Formula  Space group  System  Theory  Remark  Result
amorphous Si0.4Te0.48Se0.12  -  -  ML-r2SCAN  a learned potential made the glass  static k value 9.5
LiSmW2O8  I-4  O vacancy, in the growth that favours it most  ML-r2SCAN with HSE06 band edges  further charges may be stable  defect formation energy E^f for a mid-gap Fermi level 0.85 eV
monolayer Bi2Te3 supported on Cd(10-10)  -  -  ML-r2SCAN+rVV10  -  work per unit area to rigidly separate the interface 0.44 J m⁻²
La3NiGaS7  P63  (10-10) surface, from the bulk band edges  ML-HSE06  -  valence band maximum below the vacuum level 6.21 eV
monoclinic Bi2Se3O9  P21/c  Cl(O), under the most favorable growth conditions for the defect  ML-r2SCAN with HSE06 band edges  further charges may be stable  defect formation energy E^f for a mid-gap Fermi level 1.41 eV
Cs2VFeF6  Pbcn  -  ML-HSE06  -  enthalpy of formation -2.90 eV/atom
amorphous Y50Al35Si15 oxide  -  -  ML-r2SCAN  a learned potential made the glass  predicted energy gap including band tails 4.36 eV
W3Ti on amorphous HfO2  -  -  ML-r2SCAN  a learned potential made the glass; this method failed a lab check  effective metal work function 3.74 eV
orthorhombic Sc7Sn3N2 (scandium tin nitride)  Cmmm  -  ML-r2SCAN  -  intrinsic resistivity at 300 K 52 micro-ohm cm
tetragonal Tc-Co-In compound TcCoIn(112) slab  I4mm  -  ML-r2SCAN  -  E_ads(O) from r2SCAN -0.74 eV
rhombohedral PtHfS4 (platinum hafnium sulfide)  R-3m  temperature: 300  ML-r2SCAN+rVV10  -  isotopically pure average lattice thermal conductivity at 300 K (r2SCAN, BTE) 28.8 W/m-K
CdZnO (Cd content 12.5%)/AlGaN (Al content 50%), coherently strained to (0001)-oriented Al0.1875Ga0.8125N  -  -  ML-HSE06 + spin-orbit coupling  this method failed a lab check  conduction band discontinuity ΔE_c (positive if higher in Al0.5Ga0.5N) 1.30 eV